Predictions of a model fitted to DFT for materials that may not exist.

Q: What does ML-r²SCAN with HSE06's shift give for glassy SiAlOxNy (Si:Al = 83:17, O:N = 35:65) (remark: a learned potential made the glass; this method failed a lab check)?
A: The refractive index at 633 nm is 1.87.

Q: What does ML-DFT (r2SCAN) give for Bi₄SnCr₅Sc₅Se₉ (space group P3m1)?
A: The elastic constant (C33) is 78 GPa.